{"compound": "ClCuO3U", "space_group": "P212121", "system": "(010)-oriented surface", "method": "ML-r2SCAN", "surface energy [J m⁻²]": 0.3}
{"compound": "Cr4CuGaTe8", "space_group": "F-43m", "system": "Ga–Cu exchange defect, charge: 0", "method": "ML-r2SCAN+rVV10", "antisite pair formation energy (nearby sites) [eV]": 0.5}